Surrogate-model predictions

Q: What does estimated r²SCAN+rVV10 give for I4/mcm W5Si3(110) on Pm-3m ZrRh3(110)?
A: The work per unit area to separate the interface into two free surfaces is 4.97 J/m^2.

Task: estimate the estimated r²SCAN+rVV10 result for hexagonal Pd2Ge(11-21) on a fcc gold(111) substrate.
Answer: work per unit area to separate the interface into two free surfaces 2.38 J/m^2